Calculated results with some random noise added

polar orthorhombic HfO2, N_O-Sr_Hf complex by approximate HSE06 -> transition level above valence band (+1/0) 1.68 eV